Estimates for ideal, clean interfaces

ML-predicted r2SCAN+rVV10 run on hexagonal PtSb(10-10) on top of hexagonal YB2(11-20) finished: interface separation energy = 2.02 J/m²
ML-predicted r2SCAN+rVV10 run on hexagonal HfB2(11-20) on top of AlB2-type YSi2(10-10) finished: interface separation energy = 2.86 J/m²
ML-predicted r2SCAN+rVV10 run on cubic Ir(100) on top of cubic Ir3Ge7(100) finished: interface separation energy = 4.15 J/m²
ML-predicted r2SCAN+rVV10 run on tetragonal MgH2(110) on top of tetragonal LaOF(001) finished: interface separation energy = 1.21 J/m²
ML-predicted r2SCAN+rVV10 run on trigonal ThCu2P2(10-11) on top of trigonal BaMg2As2(0001) finished: interface separation energy = 1.03 J/m²
ML-predicted r2SCAN+rVV10 run on orthorhombic MoP2(010) on top of orthorhombic Ge2ON2(010) (remark: this method failed a lab check: work of separation) finished: interface separation energy = 2.36 J/m²
ML-predicted r2SCAN+rVV10 run on rhombohedral MgCN2(01-12) on top of tetragonal MgH2(100) finished: interface separation energy = 0.37 J/m²
ML-predicted r2SCAN+rVV10 run on tetragonal Ba2Nb5O9(001) on top of zinc-blende ZnTe(110) (remark: this method failed a lab check: work of separation) finished: interface separation energy = 0.68 J/m²
ML-predicted r2SCAN+rVV10 run on tetragonal Mn2Au(103) on top of α-Mg3Sb2(10-11) (remark: this method failed a lab check: work of separation) finished: interface separation energy = 1.37 J/m²
ML-predicted r2SCAN+rVV10 run on C40 NbGe2(0001) on top of hexagonal SrCuAs(10-10) (remark: this method failed a lab check: work of separation) finished: interface separation energy = 1.71 J/m²
ML-predicted r2SCAN+rVV10 run on orthorhombic CsS(010) on top of cubic CeO2(111) finished: interface separation energy = 0.42 J/m²
ML-predicted r2SCAN+rVV10 run on fcc Au(100) on top of rhombohedral Ni3Se2(01-12) finished: interface separation energy = 1.02 J/m²